Approximate values: calculated results with some random noise added.

Approximate DFT (r2SCAN) E(Si site, 6th atomic layer of Si) − E(main interface site) for Al incorporated on Ge or Si sites at the boundary between the Ge layer and the underlying Si(001) (sheet concentration of 1.69×10¹⁴ atoms/cm²): about 0.7 eV.
Checked the approximate DFT (r2SCAN) relative energy of the interface interstitial (main interface site as zero) for F as an interstitial at the interface of In0.25Ga0.75N on GaN(0001) (2.85×10¹⁴ per cm²) and got 0.1 eV.
The entry for a substitutional Sc impurity (Al or Ga site) at the AlN/GaN(0001) interface (sheet concentration of 2.85×10¹⁴ atoms/cm²) records the approximate DFT (r2SCAN) relative energy for Ga-site substitution in the 5th GaN atomic layer (main interface site taken as zero) as about 0.14 eV.
Going by approximate DFT (r2SCAN), the energy change on moving the impurity from the main interface site to a substitutional site in the silicon interior for selenium occupying Ge or Si lattice sites at the interface of Si0.75Ge0.25 on (110)-oriented silicon (sheet concentration of 1.19×10¹⁴ atoms/cm²) (remark: the alloy is an ordered stand-in) should be about 0.1 eV.
The approximate DFT (r2SCAN) data give the energy change on moving the impurity from the main interface site to a substitutional site in the germanium interior for Pb in place of Ge or Si at the interface of Ge on Si0.25Ge0.75(001) (1.59×10¹⁴ per cm²) (remark: the alloy is an ordered stand-in) as 0.02 eV.
When In in place of Ge or Si at the interface of Si0.75Ge0.25 on Si(001) (1.69×10¹⁴ per cm²) (remark: the alloy is an ordered stand-in) is treated with approximate hybrid DFT (HSE06), the E(Si site, bulk Si0.75Ge0.25) − E(main interface site) is -0.02 eV.
Note that the approximate DFT (r2SCAN) energy at the Si site in the second atomic layer of Si0.5Ge0.5 relative to the main interface site for Te_Ge or Te_Si at the Si0.5Ge0.5/Ge(001) heterointerface (sheet concentration of 1.55×10¹⁴ atoms/cm²) (remark: the alloy is an ordered stand-in) is about 0.2 eV.
We consider Sb in place of Ge or Si at the interface of Ge on Si(001) (1.69×10¹⁴ per cm²), for which the approximate DFT (r2SCAN) energy change on moving the impurity from the main interface site to a substitutional site in the silicon interior is about 0.0 eV.
Entry for a substitutional Mg impurity (Al or Ga site) at the AlAs/GaAs(001) interface (sheet concentration of 1.56×10¹⁴ atoms/cm²): approximate DFT (r2SCAN) E(Ga site, bulk GaAs) − E(main interface site) = -0.04 eV.
The approximate hybrid DFT (HSE06) value of the E(P site, bulk InP) − E(main interface site) for a substitutional S impurity (As or P site) at the In0.5Al0.5As/InP(001) interface (sheet concentration of 1.43×10¹⁴ atoms/cm²) is 0.00 eV.
